# Approximate values from a learned model

Nb₅Al₃B₄ [Cm] | ML-r²SCAN | light transmittance τv of a 10 nm layer: 23 %
amorphous Zn64Co22P11C3 | ML-r²SCAN (remark: a learned potential made the glass) | mean bond length: 2.61 Å